Surrogate-model predictions

the cubic RuS₂(100)/orthorhombic K₂Se₃(010) interface was studied in estimated r²SCAN+rVV10, where its work of separation equals 0.9 J/m².
the 413 MAX phase AlTi₄N₃(0001)/tetragonal Bi₂O₂Te(103) interface was studied in estimated r²SCAN+rVV10 (remark: this method failed a lab check: work of separation), where its work of separation equals 3.6 J/m².
the rutile RuO₂(100)/orthorhombic PbCl₂(001) interface was studied in estimated r²SCAN+rVV10 (remark: this method failed a lab check: work of separation), where its work of separation equals 0.5 J/m².
Im-3m Fe(110) on P21/m ZrS3(001) was studied in estimated r²SCAN+rVV10 (remark: this method failed a lab check: work of separation), where its work of separation equals 2.3 J/m².
Within estimated r²SCAN+rVV10, the hexagonal Pt₂B(0001)/monoclinic ZnSiO₃(100) interface (remark: this method failed a lab check: work of separation) is found to have a work of separation of 1.7 J/m².
the hexagonal Ru(0001)/half-Heusler YPtSb(110) interface was studied in estimated r²SCAN+rVV10 (remark: this method failed a lab check: work of separation), where its work of separation equals 3 J/m².
Within estimated r²SCAN+rVV10, the tetragonal Nb₅Ge₃(110)/hexagonal NbN(101̄0) interface is found to have a work of separation of 3.1 J/m².
the cubic PbSe(100)/kesterite Cu₂ZnGeTe₄(001) interface was studied in estimated r²SCAN+rVV10, where its work of separation equals 0.7 J/m².
Pm-3m ScPt(110) on Fm-3m K2PdCl6(111) was studied in estimated r²SCAN+rVV10 (remark: this method failed a lab check: work of separation), where its work of separation equals 1.8 J/m².
Within estimated r²SCAN+rVV10, the tetragonal TaO₂(100)/rhombohedral CuGaO₂(112̄0) interface (remark: this method failed a lab check: work of separation) is found to have a work of separation of 1.8 J/m².
the tetragonal Ba₂Nb₅O₉(001)/orthorhombic Ca₂Si(100) interface was studied in estimated r²SCAN+rVV10 (remark: this method failed a lab check: work of separation), where its work of separation equals 1.8 J/m².
P6/mmm NbAu2(10-10) on Fm-3m PbTe(100) was studied in estimated r²SCAN+rVV10 (remark: this method failed a lab check: work of separation), where its work of separation equals 2.2 J/m².
Within estimated r²SCAN+rVV10, the Pu2C3-type Y₂C₃(110)/L10 MnPt(001) interface is found to have a work of separation of 2.4 J/m².
R3m BaTiO3(11-20) on I-42d ZnCN2(110) was studied in estimated r²SCAN+rVV10, where its work of separation equals 0.8 J/m².
P63/mmc Ta2AlC(0001) on Fm-3m ZrB12(100) was studied in estimated r²SCAN+rVV10, where its work of separation equals 5.1 J/m².
Within estimated r²SCAN+rVV10, the tetragonal Hf₅Te₄(110)/orthorhombic HfSi₂(010) interface is found to have a work of separation of 2.2 J/m².